## YFeCoGe2 [I-4m2]
ML-r2SCAN results
minimum unscreened plasma energy over polarizations: 3.40 eV

## FeBCu2 [R3m]
ML-r2SCAN results
minimum unscreened plasma energy over polarizations: 3.14 eV

## Sr3Au3Al2 [Cmcm]
ML-r2SCAN results
minimum unscreened plasma energy over polarizations: 1.98 eV

## Sr3Pt3Sn8 [Immm]
ML-r2SCAN results
minimum unscreened plasma energy over polarizations: 2.81 eV

## Hf3Al2Zn3Rh4 [P4/mmm]
ML-r2SCAN results
minimum unscreened plasma energy over polarizations: 2.68 eV

## Nb5Si2Li [I4/mcm]
ML-r2SCAN results
minimum unscreened plasma energy over polarizations: 2.79 eV

## CaAl15 [P-6m2]
ML-r2SCAN results
minimum unscreened plasma energy over polarizations: 6.77 eV

## LiSb [Pnma]
ML-r2SCAN results
minimum unscreened plasma energy over polarizations: 1.22 eV

## LaRhCu2 [Pmmn]
ML-r2SCAN results
minimum unscreened plasma energy over polarizations: 2.71 eV

## CaSc3Si24Mo6Rh2 [R-3m]
ML-r2SCAN results
minimum unscreened plasma energy over polarizations: 1.52 eV

## YMg4Au [P-62m]
ML-r2SCAN results
minimum unscreened plasma energy over polarizations: 2.93 eV

## Zr8Ti2ZnBi3N3 [I-4m2]
ML-r2SCAN results
minimum unscreened plasma energy over polarizations: 1.46 eV

## Rh2Ag4Au5 [C2/m]
ML-r2SCAN results
minimum unscreened plasma energy over polarizations: 3.78 eV

## BiIn2Te4 [Imma]
ML-r²SCAN+rVV10 results
minimum unscreened plasma energy over polarizations: 2.84 eV

## Mn12Al11Si3Pd22 [Cmm2]
ML-r2SCAN results
minimum unscreened plasma energy over polarizations: 3.26 eV

## ErZr4As [C2/m]
ML-r2SCAN results
minimum unscreened plasma energy over polarizations: 2.09 eV